These calculated values have been blurred a little, so none is exact

* 4H-SiC (P63mc), N on C's site next to P on Si's site: approximate HSE binding energy of the complex (> 0 is attractive) for N_{C} (q = +1) + P_{Si} (q = +1) + 2 e⁻ -> (N_{C}–P_{Si}) (q = 0) 1.17 eV
* ordered ferroelectric Hf0.5Zr0.5O2, Br_{i} diffusion, q = +1: approximate r²SCAN migration barrier along [0 0 1] 1.76 eV
* baddeleyite-type HfO2, silicon–titanium complex (SiHf–TiHf): approximate HSE transition level ε(-1/-2) measured from the VBM 4.65 eV
* AlN (P63mc), Hf migration by the interstitial mechanism, wurtzite, charge +2: approximate r²SCAN migration barrier in the (0 0 1) plane 2.49 eV